formula; space group; method; bulk modulus [GPa]
La10Al5Co12Cu18Ge5; C2/m, monoclinic; ML-r2SCAN meta-GGA; 92
Sr2Pd3Au; R-3m, rhombohedral; ML-r2SCAN meta-GGA; 89
Ti2V2Rh2PtSi; P-4m2; ML-r2SCAN meta-GGA; 206
Mg2B3C3; P63/mcm, hexagonal; ML-r2SCAN meta-GGA; 169
Mg2Cu2In; P4/mbm, tetragonal; ML-r2SCAN meta-GGA; 71
Y7ScGa2Ni14; P-6m2, hexagonal; ML-r2SCAN meta-GGA; 113
Tl2Cu2PuSe4; C2/m; ML-r²SCAN+rVV10; 40.8
As8H8N4S; P-1, triclinic; ML-r²SCAN+rVV10; 14.5